a-Al₂O₃ with a ZrMn metal gate was studied in ML-r2SCAN (remark: a learned potential made the glass), where its unrelaxed work of separation equals 3.12 J/m².

TaPd₃ deposited on InAlAs₂(001) was studied in ML-r2SCAN with HSE06 band edges (remark: this method failed a lab check), where its electron barrier equals 0.63 eV.

Within an ML model of a dielectric-dependent hybrid with spin–orbit coupling, the interface of β-(AlₓGa₁₋ₓ)₂O₃ (x = 0.375) with β-Al₁.₅In₀.₂₅Ga₀.₂₅O₃, strained to β-Al₁.₂₅In₀.₅Ga₀.₂₅O₃ (2̄01) (remark: this method failed a lab check) is found to have a hole barrier from the first layer into the second of 0.12 eV.

Be₂Cr₂Cd₂NiSe₈ (I4̄2d) was studied in ML-r2SCAN, where its static permittivity equals 11.5.

A dilute Mg solute in face-centered cubic palladium was studied in ML-r2SCAN, where its heat of solution from its element equals -2.21 eV.

Within ML-r2SCAN+U, B₂MnGaO₆ (P1) (remark: without LO-TO splitting) is found to have a top optical phonon of 1251 cm-1.

amorphous Cr74Y23Ta3 was studied in ML-r2SCAN (remark: a learned potential made the glass), where its formation energy equals 0.42 eV/atom.

Within ML-r2SCAN, a (001)-oriented intermetallic WMoRuRh surface (Pmmm) is found to have a work function of 4.68 eV.